Crystal  Space group  Case  Theory  Remark  Result
GePN₃  Ima2  P vacancy (V_P) diffusion, ion charge: 2, path: the easiest  ML-r2SCAN on a learned potential's paths  -  migration barrier E_m 2.47 eV
single-layer tungsten diselenide supported on niobium diselenide  -  -  ML-r2SCAN+rVV10 with HSE06 band edges  this method failed a lab check  barrier height Φ_Bn 1.85 eV
Sr₃Zr₉Al₂₄B₈Rh₁₄  P4̄  -  ML-DFT (r2SCAN)  -  electrical resistivity at 300 K 78 uOhm cm
Ca₃Sc₃Ta₇N₁₄  P2/m  -  ML-DFT (r2SCAN)  -  average linear thermal expansivity at T = 300 K 7.8 10⁻⁶/K
Bi2NiSiO6  R3  -  ML-DFT (r2SCAN)  -  bulk elastic modulus 129 GPa
Zn₁₆Te₃Se₉O₄  P3̄  -  ML-r2SCAN+U and HSE06  -  high-frequency dielectric constant 6.20
potassium digermanate  Ccc2  -  ML-DD-RSH-CAM with spin-orbit coupling  -  estimated band-gap energy 7.79 eV
interface of potassium tantalate with sodium niobate on LaGaO₃(001)  -  -  an ML model of a dielectric-dependent hybrid+SOC  this method failed a lab check  ΔE_c (NaNbO₃ relative to KTaO₃) -0.29 eV
CsGa(CrO₄)₂  C2/m  -  ML-DFT (r2SCAN)  -  conduction-band effective mass 3.5 m_0
film of gallium(010) on zinc oxide (101̄0)  -  -  ML-r2SCAN+rVV10 with HSE06 band edges  -  barrier height Φ_Bn -0.09 eV
HgBi₂S₂Cl₂  C2/m  -  ML-r2SCAN+rVV10  -  conduction-band effective mass 0.34 m_0
orthorhombic RuAl₂(001) grown on tetragonal lanthanum copper oxysulfide (101)  -  -  ML-r2SCAN+rVV10 with HSE06 band edges  -  ΔE_v (RuAl₂ relative to LaCuOS) 1.55 eV
TmAgS₂  P2₁2₁2₁  Zr substituting for Tm  ML-r2SCAN with HSE06 band edges  further charges may be stable; 4f levels left out  (0/+) defect level above the top of the valence band 1.72 eV
CeNi₄B(0001) slab  P6/mmm  -  ML-DFT (r2SCAN)  -  surface energy 1.88 J/m²
Al₂SiTe  I4̄2d  -  ML-r2SCANh  without LO-TO splitting  top zone-centre optical mode 469 1/cm
interface of Al₀.₃₁₂₅Ga₀.₆₈₇₅As₀.₆₈₇₅P₀.₃₁₂₅ with AlAsP (P content 31.25%) on AlP(001)  -  -  ML-HSE06+SOC  this method failed a lab check  ΔE_c (AlAs₀.₆₈₇₅P₀.₃₁₂₅ relative to Al₀.₃₁₂₅Ga₀.₆₈₇₅As₀.₆₈₇₅P₀.₃₁₂₅) -0.41 eV